{"formula": "TiInMgS₄", "sg": "Imma", "xc": "ML-r²SCANh", "remark": "without LO-TO splitting", "highest Γ-point phonon frequency [cm-1]": 372}
{"formula": "Rb9AmO2F11", "sg": "C2/m", "xc": "ML-r²SCAN+U", "remark": "without LO-TO splitting", "highest Γ-point phonon frequency [cm-1]": 731}
{"formula": "NiRb₂IO₆", "sg": "C2/m", "xc": "ML-DFT-r2SCAN", "remark": "without LO-TO splitting", "highest Γ-point phonon frequency [cm-1]": 777}
{"formula": "Br₂O₅", "sg": "P2₁", "xc": "ML-r²SCAN+rVV10", "remark": "without LO-TO splitting", "highest Γ-point phonon frequency [cm-1]": 959}